Surrogate-model predictions

Task: estimate the ML-HSE result for Be_i–Fe_Ga in monoclinic Ga2O3 (remark: shallow levels aren't counted).
Answer: E(+1/+2) - E_VBM 2.47 eV

Q: What does ML-predicted HSE give for V_O–Ti_La in hexagonal La2O3?
A: The pair binding energy (n-type limit, E_F = E_c, > 0 is attractive) is 0.48 eV.

Task: estimate the ML-estimated HSE result for Hf on Al's site next to I on O's site in α-Al2O3 [R-3c] (remark: shallow levels aren't counted).
Answer: E(−1/0) - E_VBM 7.28 eV

Q: What does estimated HSE give for Pd_i diffusion in rhombohedral LaAlO3 (q = +1)?
A: The migration barrier is 1.73 eV.

Task: estimate the estimated HSE result for H_i–Sn_Hf in polar orthorhombic HfO2 [#29].
Answer: pair binding energy ((Sn_Hf–H_i)⁻¹ formed from Sn_Hf⁰ + H_i⁻¹, > 0 is attractive) 0.43 eV

Task: estimate the surrogate HSE result for N on As's site next to interstitial Ni in zinc-blende GaAs [F-43m].
Answer: pair binding energy ((N_As–Ni_i)⁺¹ formed from N_As⁰ + Ni_i⁺¹, > 0 is attractive) 0.14 eV

Task: estimate the estimated r²SCAN result for diffusion of the Zr_Be-V_Be complex in wurtzite BeO (q = -2).
Answer: migration barrier 2.47 eV

Q: What does ML-estimated HSE give for Ni_i–C_i in diamond cubic Si?
A: The pair binding energy ((C_i–Ni_i)⁺¹ formed from C_i⁺¹ + Ni_i⁰, > 0 is attractive) is 0.73 eV.

Q: What does estimated HSE give for O_i–F_i in α-quartz SiO2 (remark: shallow levels aren't counted)?
A: The E(−3/−1) - E_VBM is 5.3 eV.

Task: estimate the ML-predicted HSE result for H_i–Te_O in cubic In2O3.
Answer: pair binding energy (neutral pair from neutral constituents, > 0 is attractive) 0.24 eV

Task: estimate the ML-predicted HSE result for Sc_Hf–Cu_Hf in zircon-type HfSiO4.
Answer: pair binding energy ((Cu_Hf–Sc_Hf)⁻³ formed from Cu_Hf⁻² + Sc_Hf⁻¹, > 0 is attractive) -0.41 eV

Q: What does ML-HSE give for Ta_In–C_P in zinc-blende InP?
A: The pair binding energy (n-type limit, E_F = E_c, > 0 is attractive) is 0.32 eV.

Q: What does ML-predicted r²SCAN give for As migration by the interstitial mechanism in ZnSe [F-43m] (zinc-blende, charge +1)?
A: The migration barrier is 0.57 eV.

Task: estimate the surrogate r²SCAN result for Mo_i diffusion in bulk 2H-WS2 (q = +1).
Answer: migration barrier 1.31 eV

Q: What does ML-estimated HSE give for Ta_Ti–Mg_Ti in rutile TiO2 [#136]?
A: The pair binding energy ((Mg_Ti–Ta_Ti)⁻¹ formed from Mg_Ti⁻² + Ta_Ti⁺¹, > 0 is attractive) is 0.12 eV.

Q: What does ML-predicted HSE give for Sn_Si–S_N in beta-Si3N4 [#176]?
A: The pair binding energy (p-type limit, E_F = E_v, > 0 is attractive) is 0.06 eV.

Task: estimate the surrogate HSE result for Mo_i–Cr_i in 2H-MoS2 [#194] (remark: shallow levels aren't counted).
Answer: E(+2/+3) - E_VBM 0.05 eV

Task: estimate the ML-HSE result for vanadium at the Si position paired with Au at the Si position in 4H-SiC (remark: shallow levels aren't counted).
Answer: E(−1/0) - E_VBM 1.27 eV

Q: What does ML-HSE give for W on Zn's site next to interstitial vanadium (V, which isn't a vacancy) in InGaZnO4 [P2/m] (an ordered alloy) (remark: shallow levels aren't counted)?
A: The E(+1/+2) - E_VBM is 2.38 eV.

Task: estimate the surrogate HSE result for O_i–Ge_Al in wurtzite AlN [#186].
Answer: pair binding energy ((Ge_Al–O_i)⁺¹ formed from Ge_Al⁺¹ + O_i⁰, > 0 is attractive) -0.04 eV

Q: What does ML-predicted HSE give for Si_i diffusion in rutile SnO2 (q = 0)?
A: The migration barrier is 0.95 eV.

Q: What does ML-estimated HSE give for Cd migration by the interstitial mechanism in Si2N2O [Cmc21] (orthorhombic, charge +2)?
A: The migration barrier is 0.73 eV.

Task: estimate the ML-HSE result for Sc_Y–P_O in bixbyite Y2O3 (remark: shallow levels aren't counted).
Answer: E(+1/+3) - E_VBM 2.4 eV

Q: What does surrogate HSE give for Be on Ge's site next to interstitial Cr in diamond-cubic Ge [Fd-3m]?
A: The pair binding energy ((Be_Ge–Cr_i)⁰ formed from Be_Ge⁻² + Cr_i⁺², > 0 is attractive) is 1.46 eV.

Task: estimate the estimated HSE result for Y_Sc–F_O in cubic Sc2O3 [#206].
Answer: pair binding energy ((F_O–Y_Sc)⁻¹ formed from F_O⁻¹ + Y_Sc⁰, > 0 is attractive) 0.38 eV

Q: What does ML-estimated HSE give for Br_O–As_O in periclase (MgO) (remark: shallow levels aren't counted)?
A: The E_CBM - E(+3/+4) is 5.86 eV.

Q: What does ML-estimated HSE give for W_Ga–O_N in wurtzite GaN (remark: shallow levels aren't counted)?
A: The E(0/+1) - E_VBM is 2.96 eV.

Q: What does ML-HSE give for Na_i–K_i in c-BN?
A: The pair binding energy (neutral pair from neutral constituents, > 0 is attractive) is 0.97 eV.

Q: What does ML-predicted r²SCAN give for diffusion of the Zn_Si-V_Si complex in fluorite-type CoSi2?
A: The migration barrier is 1.83 eV.

Q: What does estimated HSE give for Mg on Ge's site next to Si on Ge's site in rutile GeO2 [P42/mnm] (remark: shallow levels aren't counted)?
A: The E(0/+1) - E_VBM is 0.21 eV.